Estimated by a model fitted to DFT

| Formula | Space group | Case | Method | Remark | Result |
|---|---|---|---|---|---|
| YF3 | Pnma | As migration by the interstitial mechanism, orthorhombic, charge +3 | surrogate DFT-HSE06 | - | migration barrier 1.73 eV |
| Ge | - | (Al_Ge–Te_Ge) defect complex | estimated DFT-HSE06 | - | binding energy (positive if they attract) (between neutral defects) 1.59 eV |
| Sc2O3 | Ia-3 | Sb migration by the interstitial mechanism, bixbyite, charge -1 | surrogate DFT-r2SCAN | - | migration barrier 1.23 eV |
| ordered Hf0.5Zr0.5O2 | Pc | (K_Hf–Mg_Zr) defect complex, chemically ordered alloy | ML-predicted DFT-HSE06 | - | binding energy (positive if they attract) (Fermi level at mid-gap) -0.64 eV |
| tetragonal ZrO2 | P42/nmc | interstitial molybdenum diffusion, +1 charge state | estimated DFT-HSE06 | - | migration barrier 2.34 eV |
| GaP | - | (In_Ga–O_P) defect complex | estimated DFT-HSE06 | - | binding energy (positive if they attract) (Fermi level at the valence band's top) 0.37 eV |
| CaF2 | Fm-3m | (Be_Ca–Cr_i) defect complex | ML-DFT-HSE06 | - | binding energy (positive if they attract) (Be_Ca(0) + Cr_i(+3) → Be_Ca–Cr_i(+3)) 1.22 eV |
| GaAs | - | (C_Ga–Lu_Ga) defect complex | surrogate DFT-HSE06 | - | binding energy (positive if they attract) (Fermi level at mid-gap) 0.33 eV |
| rhombohedral LaAlO3 | R-3c | In on La's site next to Mg on La's site | ML-predicted DFT-HSE06 | shallow levels aren't counted | transition level above valence band (+2/+1) 0.2 eV |
| zircon-type ZrSiO4 | I41/amd | interstitial gallium diffusion, +3 charge state | surrogate DFT-HSE06 | - | migration barrier 0.35 eV |
| Si | - | (Sc_Si–Cu_i) defect complex | surrogate DFT-HSE06 | shallow levels aren't counted | transition level above valence band (+1/0) 0.08 eV |
| 4H-SiC | P63mc | (P_Si–v_C) defect complex | surrogate DFT-HSE06 | shallow levels aren't counted | transition level below conduction band (0/-1) 0.85 eV |
| ZnO | - | defect pair of hydrogen at an interstitial site and vanadium at an interstitial site | ML-estimated DFT-HSE06 | shallow levels aren't counted | transition level below conduction band (+4/+3) 1.71 eV |
| bixbyite In2O3 | - | (Be_In–C_O) defect complex | ML-predicted DFT-HSE06 | shallow levels aren't counted | transition level above valence band (+5/+3) 1.94 eV |
| alpha-Al2O3 | R-3c | Fe on Al's site next to Li on Al's site | ML-estimated DFT-HSE06 | - | binding energy (positive if they attract) (Fe_Al(-1) + Li_Al(-2) → Fe_Al–Li_Al(-3)) -0.83 eV |
| alpha-quartz SiO2 | - | (Be_Si–Ga_Si) defect complex | surrogate DFT-HSE06 | - | binding energy (positive if they attract) (Be_Si(-1) + Ga_Si(-1) → Be_Si–Ga_Si(-2)) -0.25 eV |
| β-Si3N4 | P63/m | Na on Si's site next to a vacancy of Si | ML-DFT-HSE06 | - | binding energy (positive if they attract) (between neutral defects) 3.13 eV |
| ZnTe | - | interstitial phosphorus diffusion, -1 charge state | ML-estimated DFT-r2SCAN | - | migration barrier 0.67 eV |
| antiferrodistortive SrTiO3 | - | (Si_Ti–F_i) defect complex | surrogate DFT-HSE06 | shallow levels aren't counted | transition level above valence band (+1/0) 0.55 eV |
| monoclinic HfO2 | P21/c | (Ta_Hf–Fe_i) defect complex | ML-estimated DFT-HSE06 | - | binding energy (positive if they attract) (Fermi level at the conduction band's bottom) 0.23 eV |
| 2H-WSe2 | - | (Si_Se–O_i) defect complex | ML-estimated DFT-HSE06 | shallow levels aren't counted | transition level below conduction band (-1/-2) 0.22 eV |
| rutile TiO2 | P42/mnm | interstitial arsenic diffusion, +3 charge state | ML-estimated DFT-HSE06 | - | migration barrier 1.25 eV |
| bulk 2H-MoS2 | P63/mmc | interstitial calcium diffusion, +2 charge state | ML-predicted DFT-HSE06 | - | migration barrier 1.35 eV |
| rhombohedral LiTaO3 | R3c | interstitial vanadium diffusion, +5 charge state | surrogate DFT-r2SCAN | - | migration barrier 3.04 eV |